Estimates, from a fitted model

Columns: ML-estimated optical dielectric constant; ML-estimated formation enthalpy [eV/atom]; ML-estimated volume per atom [Å³]; ML-estimated Debye temperature θ_D [K]; ML-estimated modulus of elasticity [GPa]
RbFe(CrO4)2, 4.2, -1.80, 16.00, 300, 47.2
La2WSeO5, 5.2, -2.96, 15.88, 310, 112
Ga0.35In0.65P, 9, -0.41, 23.5, 340, 99
Ba2Sb2SeS4, 7.4, -1.25, 28.6, 210, 45.0
KSi2As3, 8, -0.36, 25.6, 240, 39.7
Pt0.82Y0.18O2, 7.9, -1.14, 11.43, 360, 174
KGeI2Cl, 4.7, -1.04, 36.4, 140, 16.9
SeF6 (selenium(VI) fluoride), 1.9, -1.62, 14.77, 150, 10.6
hexagonal Fe(VO3)3 [P63], 4.5, -2.21, 14.25, 410, 82
SrSi2H6O8, 2.5, -2.11, 9.86, 470, 67
CsTaO3 [Pm-3m], 5.0, -2.83, 14.41, 390, 254
AlInS3, 5.0, -1.06, 22.9, 270, 49.9
BeIn2Se4, 6.5, -0.72, 25.2, 220, 54
Ni2Ca2Fe12O22, 5.5, -1.86, 10.59, 560, 183
KAlS2, 3.6, -1.56, 25.1, 260, 30.7
Cs0.95Tl0.05Cl, 2.6, -2.22, 37.3, 150, 21.3
GdNi0.4Co0.6O3, 6.3, -2.59, 10.99, 420, 179
Ge2Sb2S4Se, 11, -0.33, 24.2, 230, 43.5
SnAs2S6, 7.0, -0.25, 23.7, 210, 32.5
monoclinic RbLaP4O12 [P21], 2.6, -2.79, 14.28, 390, 67